Machine-learning estimates, not calculations

The vanadium interstitial next to the Cr interstitial in diamond cubic elemental silicon was studied in estimated HSE06, where its binding energy E_b for Fermi level at the conduction band minimum (positive if bound) equals 1.11 eV. Within surrogate HSE06, the Mg_Zr-Zn_Zr complex in baddeleyite (ZrO2) is found to have an energy lowering upon pairing, Mg_Zr(-2) + Zn_Zr(-2) → Mg_Zr–Zn_Zr(-4) of -0.53 eV. Within ML-estimated HSE06, Hf at an Y site next to P in place of one O atom in bixbyite Y2O3 is found to have a binding energy, neutral complex from neutral partners of 3.25 eV. The Na_Ga-C_i complex in zinc-blende GaAs was studied in ML-predicted HSE06, where its pair binding energy at total charge 0 equals 1.6 eV. Sn substituting for C in the first coordination shell of O at an interstitial site in cubic diamond (C) was studied in ML-predicted HSE06, where its energy gain upon Sn_C(0) + O_i(0) + h⁺ → Sn_C–O_i(+1) equals 1.04 eV. Interstitial F immediately neighbouring substitutional Sb on the Zn site in wurtzite ZnO was studied in ML-HSE06, where its complex binding energy with E_F at mid-gap equals 1.53 eV. Within surrogate HSE06, Ge in place of one Si atom beside Fe in place of one Hf atom in hafnon, HfSiO4 is found to have an energy released by the reaction Fe_Hf(+2) + Ge_Si(0) → Fe_Hf–Ge_Si(+2) of 0.04 eV. An interstitial Na atom with an extra Be atom between lattice sites as its nearest neighbour in zinc-blende InP [F-43m] was studied in ML-HSE06, where its energy gain upon Be_i(0) + Na_i(+1) → Be_i–Na_i(+1) equals 0.25 eV. The C_Sr-Ga_Ti pair in tetragonal SrTiO3 was studied in ML-predicted HSE06, where its binding energy (positive if they attract) (between neutral defects) equals 2.09 eV. Within surrogate HSE06, Ta on In's site next to a vacancy of O in bixbyite In2O3 [Ia-3] is found to have a binding energy (positive if they attract) (between neutral defects) of -0.44 eV. Within ML-estimated HSE06, a complex of Zn on the Sn sublattice and substitutional C on the O site at nearest-neighbour separation in alpha-SnO is found to have a binding energy (positive if they attract) (Fermi level at mid-gap) of 2.08 eV. Within surrogate HSE06, the first-neighbour pair formed by one Se atom in place of a host N atom and substitutional Ta on the Al site in wurtzite AlN is found to have a binding energy of the complex formed via Se_N(0) + Ta_Al(0) → Se_N–Ta_Al(0) of 1.32 eV.